Surrogate-model predictions for known or invented materials (not simulated directly):

ML-HSE06 with spin-orbit coupling where it matters, over all directions predicts that WNa6O6 (R-3, #148) has an effective mass of electrons of 1.0 m0.

ML-r2SCAN meta-GGA predicts that K2CdTePt2O9 (P-4m2, #115) has an effective mass of electrons of 1.1 m0.

ML-r²SCAN+rVV10 predicts that B17H13AgO4 (P21) has an effective mass of electrons of 6 m0.

ML-r²SCAN+rVV10 gives BaBi2Te4 (Cmcm) an effective mass of electrons of 0.20 m0.

ML-r²SCAN+rVV10 predicts that C13Cl10I2FNO (P-1, #2) has an effective mass of electrons of 5 m0.

ML-r²SCAN+U predicts that RaV2P4O14 (P-1, #2) has an effective mass of electrons of 18 m0.

ML-r2SCAN meta-GGA predicts that Zn2MgS3 (Fdd2, #43) has an effective mass of electrons of 0.23 m0.

ML-r²SCAN+U predicts that FeMgSbO5 (C2/c, #15) has an effective mass of electrons of 5 m0.

ML-r2SCAN meta-GGA predicts that NiAgF3 (Pm-3m, #221) has an effective mass of electrons of 0.5 m0.

ML-r2SCAN meta-GGA predicts that Y2SrCN4 (Cmcm, #63) has an effective mass of electrons of 0.6 m0.

ML-r²SCAN+U+rVV10 gives Ba2O5H2 (C2/m, #12) an effective mass of electrons of 2.1 m0.

ML-r²SCAN+U gives MoAlCa2O5 (Cc, #9) an effective mass of electrons of 0.6 m0.

ML-r²SCAN+rVV10 predicts that Fe2O2BrCl (Pmm2, #25) has an effective mass of electrons of 5 m0.

ML-r²SCAN+rVV10 predicts that AuSbS2 (P21/m) has an effective mass of electrons of 0.3 m0.

ML-r2SCAN meta-GGA predicts that Pb6Sn2SrSeO15 (P-1, #2) has an effective mass of electrons of 0.7 m0.

ML-r²SCAN, without spin-orbit coupling, over all directions gives Sn2Y2Gd3LaS12 (P6322, #182) an effective mass of electrons of 1.2 m0.